Estimates, from a fitted model

For each compound: ML-estimated elastic constant C11 [GPa]; ML-estimated thermal conductivity [W/(m K)]; ML-estimated volume modulus [gigapascals]; ML-estimated formation enthalpy [eV/atom]; ML-estimated volume per atom [Å³ per atom]
Nb0.14Cr0.86 372 36.9 209 0.04 12.77
Nb3.56Pt0.44 294 21.3 206 -0.21 17.59
Ag0.2Pd0.8 211 75 170 -0.03 15.16
Hg0.94Mg0.06F2 132 1.34 89 -1.72 14.09
LaFe4Si12 289 7.0 149 -0.36 13.93
Co2Mo 363 19.6 246 -0.03 12.17
MoC 618 130 351 -0.19 10.25
SeF6 8.9 1.47 6.9 -1.62 14.77
Be4Ga 253 77 115 -0.02 9.67
Ba2Br2F6HoNa 88 1.15 48.8 -3.68 19.17
ClBr 10.5 1.24 7.5 -0.12 30.6
Ru0.62Au0.38 370 45.1 229 0.18 14.93
MnBi2Ir2S9 106 2.28 61 -0.46 20.5
Ni0.46Fe0.54 221 117 163 -0.05 11.50
PAg 107 1.42 65 -0.02 19.16
Ni0.07Pd0.93 (Fm-3m, cubic) 233 66 194 -0.01 14.58